Estimated by a model fitted to DFT

## orthorhombic CaSO4 (100)/hexagonal InN (0001)A interface
estimated r2SCAN+rVV10 results
work of separation: 0.87 J/m²